At the ML-r²SCAN level, the neutral v_{N} defect in cubic GaTi7N8 (space group #225) (at the N-rich extreme) shows a ΔM_tot of 0.0 μ_B.

At the ML-r²SCAN level, triclinic NaLi6Er2Ag5S9 (space group #2) shows a vibrational free energy F_vib at T = 600 K of -148 meV atom⁻¹.

At the ML-r2SCAN+rVV10 level, Mo(110) in contact with MoB2(10−14) (remark: this method failed a lab check) shows a contact angle θ of 68 °.

At the ML-r²SCAN level, trigonal YSc3Al8 (space group #156) shows a colour parameter L* of 81.

At the ML-r²SCAN level, cubic Ga8PAs7 (space group #216) shows a largest longitudinal open-circuit electric field per unit uniaxial stress of 21 mV m/N.

At the ML-r²SCAN level, orthorhombic La3In2Al9 (space group #71) shows a colour parameter L* of 84.

At the ML-r²SCAN level, monoclinic RbLaSe2O8 (space group #15) (absolute temperature 300 K) shows a frequency below which phonons contribute 90% of κL of 192 1/cm.

According to ML-r2SCAN+rVV10, SrLaAuS3 (space group Pnma) has an atomization energy per atom with SOC of 5.0 eV per atom.